Machine-learning estimates for real and hypothetical materials

According to ML-r2SCAN, tetragonal Ca1 Ga1 Ir2 Si1 (P4/nmm, No. 129) has a plasma frequency of 4.20 eV. According to ML-r2SCAN, monoclinic Al3 Ir2 Sr2 (C2/m, No. 12) has a plasma frequency of 3.46 eV. According to ML-r2SCAN, from the Fermi surface, rhombohedral Ba1 Ca1 Sn4 (R-3m, No. 166) has a mean plasma frequency of 1.46 eV. At the ML-r2SCAN level, tetragonal Ba2 Cu4 Ga1 Si3 (P-4m2, No. 115) shows a plasma frequency of 4.72 eV. According to ML-r2SCAN, monoclinic Al1 Pt2 Sr2 (C2/m, No. 12) has a plasma frequency of 3.03 eV. At the ML-r2SCAN+rVV10 level, YHf4Mg5N7 (I4/m) shows a plasma frequency of 3.39 eV. At the ML-r2SCAN level, rhombohedral Ga1 In2 Pd4 Y1 (R-3m, No. 166) shows a plasma frequency of 5.72 eV. According to ML-r2SCAN, orthorhombic Al9 Mg3 Rh2 (Immm, No. 71) has a plasma frequency of 4.39 eV. According to ML-r2SCAN, CeIr2Si2 (P4/nmm) has a plasma frequency of 2.85 eV. At the ML-r2SCAN level, La2YPtTa2Sn3 (Amm2) shows a plasma frequency of 2.04 eV. At the ML-r2SCAN level, Mn9Co8CdAl18 (R3) shows a plasma frequency of 2.57 eV. At the ML-r2SCAN+U level, BePtRhO4 (I4/mmm) shows a plasma frequency of 3.00 eV. According to ML-r2SCAN, orthorhombic Ir42 Mo10 Nb9 V2 (Pmm2, No. 25) has a plasma frequency of 3.54 eV. At the ML-r2SCAN level, Pt2AuGa8 (C2/m) shows a plasma frequency of 5.04 eV. According to ML-r2SCAN, tetragonal F4 In3 La2 Sn1 (P-4m2, No. 115) has a plasma frequency of 3.64 eV. At the ML-r2SCAN level, orthorhombic Mn3 Ni1 Pt4 (Cmmm, No. 65) shows a plasma frequency of 4.26 eV. At the ML-r2SCAN level, orthorhombic Mn1 Se2 Ti6 (Fddd, No. 70) shows a plasma frequency of 2.13 eV. At the ML-r2SCAN level, tetragonal In1 Rh3 (I4/mmm, No. 139) shows a plasma frequency of 3.24 eV. According to ML-r2SCAN, orthorhombic Ga2 Hf1 Pd2 (Pmmn, No. 59) has a plasma frequency of 4.25 eV. At the ML-r2SCAN level, orthorhombic Ba3 Ge5 La1 Si2 (Pnma, No. 62) shows a plasma energy in r2SCAN of 1.88 eV. According to ML-r2SCAN, SrLaMgZn (F-43m) has a plasma frequency of 3.62 eV. At the ML-r2SCAN level, monoclinic Al1 Au3 Ir3 U2 (Pm, No. 6) shows a plasma frequency of 2.10 eV. According to ML-r2SCAN, monoclinic Al2 Ni8 Sn1 (C2/m, No. 12) has a plasma frequency of 4.25 eV. At the ML-r2SCAN level, cubic Ga6 La9 Pt5 (Ia-3, No. 206) shows a plasma frequency of 1.83 eV.